Q: What does ML-r²SCAN+rVV10 give for non-crystalline HfLaZrOxNy (Hf:La:Zr = 49:36:15, O:N = 66:34) (remark: a learned potential made the glass)?
A: The average bond length d_avg is 2.276 Å.

Q: What does ML-r²SCAN+rVV10 give for non-crystalline In8Se73Te19 (remark: a learned potential made the glass)?
A: The average bond length d_avg is 2.546 Å.

Task: estimate the ML-r²SCAN+rVV10 result for amorphous Si80Ca20 oxynitride with 10% N (remark: a learned potential made the glass).
Answer: average bond length d_avg 1.846 Å

Q: What does ML-r²SCAN+rVV10 give for non-crystalline NbHfZrOxNy (Nb:Hf:Zr = 39:33:28, O:N = 59:41) (remark: a learned potential made the glass)?
A: The average bond length d_avg is 2.118 Å.

Q: What does ML-r²SCAN+rVV10 give for amorphous Sr54Si12Se34 (remark: a learned potential made the glass)?
A: The average bond length d_avg is 2.982 Å.

Q: What does ML-r²SCAN+rVV10 give for amorphous Si59N41 at 2.652 g/cm³ (remark: a learned potential made the glass)?
A: The average bond length d_avg is 1.946 Å.

Q: What does ML-r²SCAN+rVV10 give for non-crystalline Hf0.48Y0.3Ta0.22O1.96 (remark: a learned potential made the glass)?
A: The average bond length d_avg is 2.149 Å.

Q: What does ML-r²SCAN+rVV10 give for non-crystalline Pb0.51Ti0.26Sr0.14Y0.09O1.305 (remark: a learned potential made the glass)?
A: The average bond length d_avg is 2.281 Å.

Q: What does ML-r²SCAN+rVV10 give for non-crystalline Ti0.56Sc0.44O1.78 (remark: a learned potential made the glass)?
A: The average bond length d_avg is 2.022 Å.

Task: estimate the ML-r²SCAN+rVV10 result for non-crystalline Ti0.42Bi0.38Ta0.2O1.91 (remark: a learned potential made the glass).
Answer: average bond length d_avg 2.102 Å

Q: What does ML-r²SCAN+rVV10 give for non-crystalline Hf0.54Ti0.35Te0.11O2 (remark: a learned potential made the glass)?
A: The average bond length d_avg is 2.042 Å.

Q: What does ML-r²SCAN+rVV10 give for non-crystalline La0.65Ca0.22P0.13O1.52 (remark: a learned potential made the glass)?
A: The average bond length d_avg is 2.385 Å.

Q: What does ML-r²SCAN+rVV10 give for non-crystalline Y0.72Zr0.28O1.64 (remark: a learned potential made the glass)?
A: The average bond length d_avg is 2.245 Å.

Q: What does ML-r²SCAN+rVV10 give for non-crystalline Se24Si26Te50 (remark: a learned potential made the glass)?
A: The average bond length d_avg is 2.491 Å.

Q: What does ML-r²SCAN+rVV10 give for amorphous As90Mg10 oxynitride with 16% N (remark: a learned potential made the glass)?
A: The average bond length d_avg is 1.914 Å.

Q: What does ML-r²SCAN+rVV10 give for non-crystalline As40Ge15In45 (remark: a learned potential made the glass)?
A: The average bond length d_avg is 2.657 Å.

Q: What does ML-r²SCAN+rVV10 give for non-crystalline S66Si34 (remark: a learned potential made the glass)?
A: The average bond length d_avg is 2.140 Å.

Q: What does ML-r²SCAN+rVV10 give for non-crystalline Ge33Si20Sn4Te43 (remark: a learned potential made the glass)?
A: The average bond length d_avg is 2.593 Å.

Q: What does ML-r²SCAN give for a-B29Fe66Nb5 (remark: a learned potential made the glass)?
A: The average bond length d_avg is 2.440 Å.

Task: estimate the ML-r²SCAN+rVV10 result for amorphous Ni71Ga29 oxide (remark: a learned potential made the glass).
Answer: average bond length d_avg 2.000 Å

Task: estimate the ML-r²SCAN result for a-Co60Fe27Zr13 (remark: a learned potential made the glass).
Answer: average bond length d_avg 2.628 Å

Task: estimate the ML-r²SCAN+rVV10 result for amorphous Sr71P11B9La9 oxide (remark: a learned potential made the glass).
Answer: average bond length d_avg 2.418 Å

Q: What does ML-r²SCAN+rVV10 give for non-crystalline Ga26Ge14Sb25Te35 (remark: a learned potential made the glass)?
A: The average bond length d_avg is 2.699 Å.

Task: estimate the ML-r²SCAN result for a-B32Co59Y9 (remark: a learned potential made the glass).
Answer: average bond length d_avg 2.434 Å